Machine-learning estimates, not calculations

Calculations on the P_Hf–Cu_i center in baddeleyite-type HfO2 with ML-predicted DFT-HSE06 yield a pairing energy (positive if bound) for P_Hf^• + Cu_i^•• ⇌ (P_Hf–Cu_i)^••• of 0.49 eV.

With ML-DFT-HSE06, we obtain for the Te_O–V_O center in α-Al2O3 (R-3c) a pairing energy (positive if bound) for Te_O^× + V_O′′ ⇌ (Te_O–V_O)′′ of 1.9 eV.

With ML-estimated DFT-HSE06, we obtain for the iodine–vacancy pair moving on the carbon sublattice in SiC (F-43m) (3C, singly positive) a migration barrier of 5.79 eV.